These calculated values have been blurred a little, so none is exact

With approximate HSE06, we obtain for a Li interstitial beside Sr on the Hf site in monoclinic HfO2 (remark: at or just beyond a band edge in HSE06) a E(-1/-2) − E_VBM of 6.17 eV.